Machine-learning estimates, not calculations

Formula & Space group & System & Functional & Migration barrier [eV] \\
\hline
SiC & F-43m & diffusion of the Y_Si-Vac_Si complex, 3C, triply positive & ML-estimated DFT-HSE06 & 6 \\